Machine-learning estimates, not calculations

With surrogate r²SCAN+rVV10, we obtain for Im-3m Li(100)/Fm-3m BaS(100) (remark: this method failed a lab check: work of separation) a separation work of 0.5 J/m2.
With surrogate r²SCAN+rVV10, we obtain for P63/mmc AlTi4N3(0001)/F-43m SiC(111)A (remark: this method failed a lab check: work of separation) a separation work of 5.3 J/m2.
With surrogate r²SCAN+rVV10, we obtain for Pm-3m MgPd(110) on Fm-3m TiN(100) a separation work of 1.6 J/m2.
With surrogate r²SCAN+rVV10, we obtain for P3121 GeO2(10-10)/Fd-3m MgAl2O4(111) a separation work of 2.7 J/m2.
Calculations on Cmc21 K2Se3(010) on P-1 HfZrO4(001) [baddeleyite (001)] with surrogate r²SCAN+rVV10 yield a separation work of 0.7 J/m2.
Calculations on P42/n Nb3Si(110) on Pm-3n W(110) with surrogate r²SCAN+rVV10 yield a separation work of 5.7 J/m2.
Calculations on R-3m Bi(01-15)/P-3m1 NiTe2(0001) with surrogate r²SCAN+rVV10 yield a separation work of 0.4 J/m2.
With surrogate r²SCAN+rVV10, we obtain for Pm-3n Nb3Au(111) on Fm-3m DyH2(111) a separation work of 2.5 J/m2.
With surrogate r²SCAN+rVV10, we obtain for P21/m TiS3(10-1)/I4/mmm Bi2O2Se(103) a separation work of 0.5 J/m2.
Calculations on Pm-3n Nb3Au(100)/Fm-3m Au(111) with surrogate r²SCAN+rVV10 yield a separation work of 3.4 J/m2.
Calculations on Fm-3m Ag(111)/P-3m1 Mg3Sb2(0001) with surrogate r²SCAN+rVV10 (remark: this method failed a lab check: work of separation) yield a separation work of 1.2 J/m2.
Calculations on TiAl(101) bonded to SrO-terminated SrTiO3(001) (cubic perovskite type) with surrogate r²SCAN+rVV10 (remark: this method failed a lab check: a work of adhesion's change between two substrates) yield an ideal work of separation (W_sep) of 1 J/m2.
With surrogate r²SCAN+rVV10, we obtain for Pm-3m CuAu3(111)/P63mc BeO(0001)B (remark: this method failed a lab check: work of separation) a separation work of 0.8 J/m2.
With surrogate r²SCAN+rVV10, we obtain for Rh(001) bonded to N-terminated MoN(11−20) (δ-MoN type) (remark: this method has passed no lab check, and failed one on pairs that react) an ideal work of separation (W_sep) of 2.8 J/m2.
With surrogate r²SCAN+rVV10, we obtain for P3121 GeO2(10-10)/P-3m1 ZrSe2(0001) a separation work of 0.8 J/m2.
With surrogate r²SCAN+rVV10, we obtain for P42/mnm GeO2(110) on P21/c Ba2Bi2O5(011) a separation work of 0.9 J/m2.
With surrogate r²SCAN+rVV10, we obtain for Fd-3m LiZn(100) on R-3m B(01-12) (remark: this method failed a lab check: work of separation) a separation work of 2.8 J/m2.
Calculations on Fd-3m MgAl2O4(110) on F-43m LiZnN(110) with surrogate r²SCAN+rVV10 yield a separation work of 1.7 J/m2.
With surrogate r²SCAN+rVV10, we obtain for I4/mmm TiGa3(001) on P4/nmm Ta2Se(001) a separation work of 1 J/m2.
With surrogate r²SCAN+rVV10, we obtain for I4/mcm Mo5Si3(100)/Fm-3m K2Te(110) (remark: this method failed a lab check: work of separation) a separation work of 0.9 J/m2.
Calculations on P6/mmm ZrB2(0001)/P21/c MoO2(100) with surrogate r²SCAN+rVV10 yield a separation work of 3.5 J/m2.
With surrogate r²SCAN+rVV10, we obtain for P4/mmm NbRu(101) on P63mc Ru7B3(10-10) a separation work of 5.3 J/m2.
With surrogate r²SCAN+rVV10, we obtain for Fm-3m Al(100)/R-3m Bi4Se3(0001) a separation work of 0.6 J/m2.
With surrogate r²SCAN+rVV10, we obtain for Pm-3m NbIr3(111)/R3m MoS2(0001) (remark: this method failed a lab check: work of separation) a separation work of 1.7 J/m2.